Surrogate-model predictions

[estimated DFT (r2SCAN)] YOF (R-3m), Na migration by the interstitial mechanism, rhombohedral, charge +1: migration barrier = 1.89 eV
[estimated hybrid DFT (HSE06)] h-BN (P63/mmc), C on B's site next to Mg on B's site (remark: shallow levels aren't counted): (0/−1) level relative to the valence band maximum = 4.92 eV
[estimated hybrid DFT (HSE06)] Si₂N₂O (disilicon dinitride oxide) (Cmc2₁), F_O-Y_Si pair: association energy (energy cost of separating the pair) for F_O⁺¹ + Y_Si⁻¹ -> (F_O–Y_Si)⁰ = 2.1 eV
[estimated hybrid DFT (HSE06)] baddeleyite (zirconium(IV) oxide), Sr_Zr-Cuᵢ pair: association energy (energy cost of separating the pair) for Sr_Zr⁻² + Cuᵢ⁻¹ -> (Sr_Zr–Cuᵢ)⁻³ = 0.12 eV
[ML-predicted hybrid DFT (HSE06)] cuprite red copper oxide, Sn_Cu-Feᵢ pair: association energy (energy cost of separating the pair) for Sn_Cu⁺¹ + Feᵢ⁺¹ -> (Sn_Cu–Feᵢ)⁺² = -0.48 eV
[surrogate hybrid DFT (HSE06)] HfZrO4 (Pc), I on O's site next to Li on Hf's site, an ordered alloy: association energy (energy cost of separating the pair) for neutral pair from neutral constituents = 6.9 eV
[ML-estimated hybrid DFT (HSE06)] zinc blende gallium(III) antimonide (F4̄3m), Ca_Ga-V_Ga pair: association energy (energy cost of separating the pair) for EF at midgap = 0.14 eV
[ML-predicted DFT (r2SCAN)] hexagonal lanthanum sesquioxide, interstitial vanadium diffusion, +3 charge state: migration barrier = 1.58 eV